ML estimates (not calculations).

With ML-r2SCAN, we obtain for Co3Zr7 in Im-3m an estimated Eg of 0.00 eV.
With ML-r2SCAN, we obtain for Cs2RbAu6 in P4/mmm an estimated Eg of 0.00 eV.
With ML-r²SCAN+rVV10, we obtain for the (102) surface of SbAsS3 in Pnma (from the bulk band edges) an ionisation energy of 5.65 eV.
With ML-r²SCAN, from the Fermi surface, we obtain for TiSb in P6_3/mmc an average unscreened plasma frequency of 2.47 eV.